Neural-network predictions.

Task: estimate the ML-r2SCAN result for SrCuGa in #194.
Answer: magnetic moment 0.000 μB per atom

Q: What does ML-r2SCAN give for AuMn2Se2S2 in #216?
A: The total DOS at the Fermi energy is 0.376 per eV per atom.